Properties predicted by machine learning for real and hypothetical materials (not first-principles results):

Calculations on the trigonal Ta2N (10-10) surface (space group P-3m1, no. 164) with ML-DFT (r2SCAN) yield a surface energy of 2.96 J m⁻².